Estimated by a model fitted to DFT

R-3m Ba3As2O8(0001) on C2/m NiPS3(001) | surrogate r2SCAN+rVV10 | work of separation 0.37 J/m²
Fm-3m Mg2Si(111) on P4/nmm SnO(001) | surrogate r2SCAN+rVV10 | work of separation 0.5 J/m²
Im-3m Mo(110) on I4/mcm Pt3Ge(211) | surrogate r2SCAN+rVV10 | work of separation 4.71 J/m²
P4/mbm V3B2(100) on I4_1/amd Sn(110) | surrogate r2SCAN+rVV10 | work of separation 2.89 J/m²
R-3m RbSmO2(0001) on P4_2/mnm SnO2(100) | surrogate r2SCAN+rVV10 | work of separation 0.6 J/m²
Fm-3m Pd(110) on R-3m RbSmO2(0001) | surrogate r2SCAN+rVV10 (remark: this method failed a lab check: work of separation) | work of separation 0.71 J/m²
Fm-3m Th(110) on P6_3/mmc Cr2AlC(0001) | surrogate r2SCAN+rVV10 | work of separation 3.12 J/m²
I4/m Nb4N5(001) on I4_1/amd Zr9S2(001) | surrogate r2SCAN+rVV10 | work of separation 3.46 J/m²